amorphous Al57Ti38In5 oxynitride with 50% N by ML-r2SCAN+rVV10 (remark: a learned potential made the glass) => formation energy -2.26 eV/atom
a-Fe74Hf5B21 (at.%) by ML-r2SCAN (remark: a learned potential made the glass) => formation energy 0.00 eV/atom
non-crystalline Mg36P18N46 (at.%) by ML-r2SCAN (remark: a learned potential made the glass) => formation energy -1.09 eV/atom
amorphous Nb73La27 oxide by ML-r2SCAN+rVV10 (remark: a learned potential made the glass) => formation energy -3.13 eV/atom
non-crystalline Si48N40O12 (at.%, ρ = 2.788 g/cm³) by ML-r2SCAN+rVV10 (remark: a learned potential made the glass) => formation energy -1.16 eV/atom
non-crystalline SiO2–BaO–Al2O3–P2O5 (77.6 mol% SiO2, 13.1 mol% BaO, 6 mol% Al2O3, 3.3 mol% P2O5) by ML-r2SCAN+rVV10 (remark: a learned potential made the glass) => formation energy -3.02 eV/atom
amorphous Si12Zn10Fe78 by ML-r2SCAN+rVV10 (remark: a learned potential made the glass) => formation energy 0.01 eV/atom
a-Zr80Au10Cu10 by ML-r2SCAN (remark: a learned potential made the glass) => formation energy -0.06 eV/atom
amorphous Ti60Pt20La20 oxide by ML-r2SCAN+rVV10 (remark: a learned potential made the glass) => formation energy -3.09 eV/atom
non-crystalline Si0.68Mg0.32O0.49N0.8 by ML-r2SCAN+rVV10 (remark: a learned potential made the glass) => formation energy -1.79 eV/atom
a-Pt67Sc33 (at.%, ρ = 2.154 g/cm³) by ML-r2SCAN+rVV10 (remark: a learned potential made the glass) => formation energy -1.15 eV/atom
amorphous Mo50Mg38Co12 by ML-r2SCAN (remark: a learned potential made the glass) => formation energy 0.31 eV/atom
non-crystalline Al0.77Zr0.23O1.43N0.12 by ML-r2SCAN+rVV10 (remark: a learned potential made the glass) => formation energy -3.15 eV/atom
amorphous Si62Al38 oxynitride with 39% N by ML-r2SCAN+rVV10 (remark: a learned potential made the glass) => formation energy -2.23 eV/atom
a-Co54Fe25La21 (at.%) by ML-r2SCAN (remark: a learned potential made the glass) => formation energy 0.07 eV/atom
amorphous Ga43Se57 by ML-r2SCAN+rVV10 (remark: a learned potential made the glass) => formation energy -0.60 eV/atom
non-crystalline Si50H40Ta10 (ρ = 1.725 g/cm³) by ML-r2SCAN+rVV10 (remark: a learned potential made the glass) => formation energy 0.08 eV/atom
non-crystalline Zr0.4Si0.39Y0.21O1.52N0.25 by ML-r2SCAN+rVV10 (remark: a learned potential made the glass) => formation energy -3.15 eV/atom
non-crystalline Si13Sb4Te43Se40 (at.%) by ML-r2SCAN+rVV10 (remark: a learned potential made the glass) => formation energy -0.10 eV/atom
amorphous In75Al25 oxynitride with 11% N by ML-r2SCAN+rVV10 (remark: a learned potential made the glass) => formation energy -1.97 eV/atom
non-crystalline ZnO-Ga2O3-In2O3 (molar ratio 82.4:12.4:5.3) by ML-r2SCAN+rVV10 (remark: a learned potential made the glass) => formation energy -1.67 eV/atom
non-crystalline HfO2–Al2O3–SiO2 (52.2 mol% HfO2, 24.2 mol% Al2O3, 23.6 mol% SiO2) by ML-r2SCAN+rVV10 (remark: a learned potential made the glass) => formation energy -3.38 eV/atom
non-crystalline As8B26S66 (at.%) by ML-r2SCAN+rVV10 (remark: a learned potential made the glass) => formation energy -0.41 eV/atom
non-crystalline P2O5–In2O3–SiO2–Ga2O3 (23.8 mol% P2O5, 23.8 mol% In2O3, 46.2 mol% SiO2, 6.2 mol% Ga2O3) by ML-r2SCAN+rVV10 (remark: a learned potential made the glass) => formation energy -2.39 eV/atom